Predictions of a model fitted to DFT

monoclinic Ca2MgO3 in Cc, (0 1 0) facet
functional: ML-DFT-r2SCAN
DFT-r2SCAN adsorption energy of atomic hydrogen: 0.52 eV